ML-r²SCAN gives Tl2ThTeO6 (P1) a predicted band gap E_g of 2.41 eV.